Neural-network predictions for real and hypothetical materials (not calculations):

[ML-r2SCAN and HSE06] orthorhombic Ba₂EuAsO₆ (P222₁, orthorhombic): intensity of the strongest IR band = 1120 km/mol
[ML-r2SCAN+rVV10 and r2SCAN] monoclinic TlPbTiTaS₆ (P2₁/m, monoclinic): intensity of the strongest IR band = 1458 km/mol